{"compound": "Ni20Ge5Se12O18", "space_group": "P-1", "method": "ML-r2SCANh", "high-frequency relative permittivity": 6.81}
{"compound": "YNiVO9P2", "space_group": "Pnma", "method": "ML-r2SCAN+U and HSE06", "high-frequency relative permittivity": 3.33}
{"compound": "C8H8BrNO", "space_group": "P-1", "method": "ML-HSE06", "high-frequency relative permittivity": 2.99}
{"compound": "HgGd2O4", "space_group": "C2/m", "method": "ML-HSE06", "high-frequency relative permittivity": 4.15}
{"compound": "RuCdO3", "space_group": "Pnma", "method": "ML-r2SCAN+U and HSE06", "high-frequency relative permittivity": 8.4}
{"compound": "AsSnBr7", "space_group": "P2_1", "method": "ML-r²SCAN", "high-frequency relative permittivity": 4.04}
{"compound": "SnAs2O6", "space_group": "R-3", "method": "ML-r²SCAN", "r2SCAN electronic dielectric constant": 3.66}
{"compound": "TaLa3O7", "space_group": "C222_1", "method": "ML-HSE06, on the structure from r2SCAN+rVV10", "HSE06 electronic dielectric constant": 4.16}